Formula  Method  Remark  Work of separation [J/m²]
ZnF₂(110) (rutile structure)/K(110) interface  ML-r²SCAN+rVV10  this method failed a lab check  0.97
LaScO₃(100) (orthorhombic perovskite structure)/Cr(110) interface  ML-r²SCAN+rVV10  this method failed a lab check  2.07
Rh(111) on PbF2(111) (fluorite structure)  ML-r²SCAN+rVV10  this method failed a lab check  0.88
Ti-terminated Ti₂GaC(0001) (211 MAX structure)/Ru(0001) interface  ML-r²SCAN+rVV10  this method failed a lab check  5.82
Tl(0001) on CaSnO3(001) (orthorhombic perovskite structure)  ML-r²SCAN+rVV10  this method failed a lab check  0.77
HfSiO₄(101) (zircon structure)/TiAl(101) interface  ML-r²SCAN+rVV10  this method failed a lab check  1.59
Zr(0001) on HfSiO4(101) (zircon structure)  ML-r²SCAN+rVV10  this method failed a lab check  2.10
LiGaO₂(100) (β-NaFeO2 structure)/NiAl(110) interface  ML-r²SCAN+rVV10  this method failed a lab check  1.82